# Learned estimates of DFT results

Compound, Theory, Remark, Work of separation [J/m²]
Pnnm NiSb2(010) on F-43m BeTe(110), ML-r2SCAN+rVV10, this method failed a lab check, 0.47
tetragonal NbAs(001)/pyrite-type RuSe₂(100) junction, ML-r2SCAN+rVV10, this method failed a lab check, 3.08
Fm-3m Ca(100) on I-42m Cu2WS4(001), ML-r2SCAN+rVV10, this method failed a lab check, 1.45
rhombohedral MoB₂(101̄4)/hexagonal Ru(0001) junction, ML-r2SCAN+rVV10, this method failed a lab check, 4.61
Fm-3m Au(110) on Pnnm CaCl2(010), ML-r2SCAN+rVV10, this method failed a lab check, 0.50
P63/mmc Tl(0001) on Im-3m Fe(111), ML-r2SCAN+rVV10, this method failed a lab check, 2.15
rhombohedral LiPb(101̄1)/cubic Ar(110) junction, ML-r2SCAN+rVV10, this method failed a lab check, 0.12
fcc Au(100)/cubic CdSe(110) junction, ML-r2SCAN+rVV10, this method failed a lab check, 0.99
cubic ScSb(100)/cubic BaSnO₃(100) junction, ML-r2SCAN+rVV10, this method failed a lab check, 1.68
P63/mmc Na3Sb(10-11) on P21/c TaON(100), ML-r2SCAN+rVV10, this method failed a lab check, 0.93
Fm-3m NaCl(100) on I-42d CuInTe2(110), ML-r2SCAN+rVV10, this method failed a lab check, 0.19
"fcc Au(111)/cubic NaBr(100) junction, coincidence cell 2", ML-r2SCAN+rVV10, this method failed a lab check, 0.43
Fm-3m NaCl(100) on Pm-3m RbAu(110), ML-r2SCAN+rVV10, this method failed a lab check, 0.30
Pm-3m YZn(110) on P21/c Pb2O3(10-1), ML-r2SCAN+rVV10, this method failed a lab check, 4.62
cubic PbTe(100)/hexagonal CdS(101̄0) junction, ML-r2SCAN+rVV10, this method failed a lab check, 0.46
orthorhombic MgGeN₂(010)/cubic BaZrO₃(100) junction, ML-r2SCAN+rVV10, this method failed a lab check, 2.30